Machine-learning estimates for known or invented materials

ML-r²SCAN run on magnesium zirconium tantalum nitride Mg₂ZrTaN₄ (P2/m, #10) finished: estimated E_gap = 0.00 eV